{"compound": "Sb3Fe3N", "space_group": "#227", "method": "ML-r²SCAN", "net moment [μB per atom]": 0.00}
{"compound": "K2MgBr4", "space_group": "#139", "method": "ML-r²SCAN+rVV10", "net moment [μB per atom]": 0.00}